ML estimates for materials that may not exist:

## LiAlTi2O6 (#71)
ML-r²SCAN results
formation energy: -3.14 eV per atom

## BaAu2Cu (#160)
ML-r²SCAN results
estimated band gap: 0.00 eV

## LiMgAl6 (#225)
ML-r²SCAN results
estimated band gap: 0.00 eV

## Os3RuSi4 (#6)
ML-r²SCAN results
resistivity at 300 K: 40.3 μΩ cm

## amorphous S79Ta21 oxide
ML-r²SCAN results
remark: a learned potential made the glass
formation energy: -2.17 eV/atom

## CaCd2O4 (#88), (112) surface
ML-r²SCAN results
surface energy: 0.91 J/m²

## La2SnTe (#166)
ML-HSE results
estimated band gap: 0.00 eV

## HfTa7N12 (#162), (0001) surface
ML-r²SCAN results
surface energy: 1.43 J/m²

## C12H19Bi3O4 (#144)
ML-r²SCAN+rVV10 results
mean electron effective mass: 2.04 electron masses

## Pm-3m ScAl3 (110)/P-4m2 InGaAs2 (100) [zincblende (110)] stack
ML-r²SCAN+rVV10 with HSE06 band edges results
remark: this method failed a lab check
electron barrier: 0.12 eV

## Nb7Th9 (#164)
ML-r²SCAN+rVV10 results
bulk modulus: 85 GPa

## Sc3SbTe3 (I4132), (310) surface
ML-r²SCAN results
surface energy: 0.52 J/m²